Approximate values: calculated results with some random noise added.

Estimated VBO (film relative to the substrate) for a Pm3̄m SrTiO₃(110)/I4̄2d CuInS₂(110) stack (approximate r2SCAN+rVV10 with HSE06 band edges): about -2.1 eV.
For the metastable (+3/+4) defect level below the bottom of the conduction band for the Ge(In)–C(O) complex in bixbyite In₂O₃, the approximate hybrid DFT (HSE06) value is about 0.6 eV.
Checked the approximate hybrid DFT (HSE06) (0/+1) defect level below the bottom of the conduction band for Si on Sn's site in rutile SnO2 (P42/mnm) and got 2.8 eV.
If approximate dielectric-dependent hybrid + spin-orbit coupling is used for the PbSnO₃/LaScO₃ heterojunction on KTaO₃(001), the resulting VBO (first layer relative to the second layer) is about 0.28 eV.
The entry for Lu₃Si₅ on a Si(001) substrate, with In segregated at the interface (remark: this method failed its lab check) records the approximate r2SCAN with HSE06 band edges ΦBn as -0.1 eV.
Going by approximate r2SCAN (Ansatz, on a learned potential's structure, grain ang: 15, mesh ang: 32, relaxed ang: 10), the GB segregation energy E_seg per defect for a Σ13(320) grain boundary in Mo (second structure) with C atoms at interstitial sites 1 and 2 should be about -2.27 eV.
Note on the Zn(Ga)–Zn(Ga) complex in CuAu-I ordered As₂GaIn (P4̄m2, alloy with ordered site occupancy): binding energy for Zn(Ga) (q = -1) + Zn(Ga) (q = -1) → (Zn(Ga)-Zn(Ga)) (q = -2) (energy cost of separating the pair) with approximate DFT (r2SCAN) is 0.20 eV.
For a system consisting of the Zn(Si)–Te(Si) complex in c-Si, the approximate hybrid DFT (HSE06) binding energy for neutral defects (energy cost of separating the pair) is about 3.16 eV.
Estimated binding energy for neutral defects (energy cost of separating the pair) for C on O's site next to Hf on Zr's site in monoclinic ZrO2 (P21/c) (approximate hybrid DFT (HSE06)): about -0.14 eV.
